ML-r²SCAN with HSE06's shift predicts that 55Ta2O5·35Nb2O5·10La2O3 glass (remark: a learned potential made the glass; this method failed a lab check) has a predicted Tauc gap of 4.4 eV. ML-r²SCAN+rVV10 with HSE06 band edges predicts that R-3m Cs2O(10-14) on P42/mnm MgSb2O6(100) has a valence offset (film less substrate) of 3.1 eV. ML-r²SCAN+rVV10 predicts that Pmn21 Cu3PSe4(110) on F-43m BN(100) (remark: this method failed a lab check) has a work of separation of 0.8 J/m². ML-r²SCAN+rVV10 gives monoclinic Y6ZnTe3S2 (C2/m, No. 12) a shear modulus of 44 GPa. ML-r2SCAN predicts that a (0001)-oriented rhombohedral TlErTe2 surface (R-3m, No. 166) (from the bulk band edges) (remark: 4f levels left out) has an ionization energy of 3.2 eV. ML-r²SCAN+U predicts that a (100)-oriented monoclinic NaNi(SeO4)F surface (C2/c, No. 15) has an ionization energy of 7.8 eV. ML-HSE06 gives the N_i defect in rhombohedral Ga3O3N (R-3m, No. 166) (remark: further charges may be stable) a transition level above valence band (+1/0) of 2.2 eV. ML-r²SCAN+D4 predicts that rhombohedral Al2Te2S (R-3m, No. 166) has a mean lattice thermal conductivity with one isotope of each element at 300 K by the Boltzmann equation in r2SCAN of 5 W/(m K). an ML model of the study of a defect (r²SCAN, against HSE06's band edges) gives interstitial Co in Mg14Zn8CdO23 (C2/m) (remark: further charges may be stable) a defect's formation energy in mid-gap, under the growth that favours it of 4.3 eV. ML-r²SCAN+rVV10 with HSE06 band edges gives the V_S defect in orthorhombic LaAlS3 (Pnma, No. 62) (at the chemical potential limit most favorable to the defect) (remark: further charges may be stable) a formation energy with Fermi level in mid gap of 0.0 eV. ML-r²SCAN+rVV10 gives C51O49 glass (2.103 g/cm3) (remark: a learned potential made the glass) a Young's modulus of 78 GPa. ML-HSE06 + spin-orbit coupling predicts that the AlP/Al0.8125Ga0.1875As0.1875P0.8125 heterojunction (substrate: Si0.25Ge0.75(001)) (remark: this method failed a lab check) has a hole barrier from the first layer into the second of -0.2 eV. ML-HSE06 gives a (101)-oriented tetragonal ErBi2O4F surface (P4/mmm, No. 123) (from the bulk band edges) (remark: 4f levels left out) an ionization energy of 6.0 eV. ML-r2SCAN gives Zr2TiCo9 (I4/mmm) (remark: without LO-TO splitting) a highest zone-center phonon frequency of 317 cm-1. ML-HSE06 predicts that the N_i defect in tetragonal MgSiN2 (I-42d, No. 122) (remark: further charges may be stable) has a transition level above valence band (0/-1) of 3.0 eV. ML-HSE06 with spin-orbit coupling gives Ag2CdSiSe4 (I-4) a predicted band gap of 1.6 eV.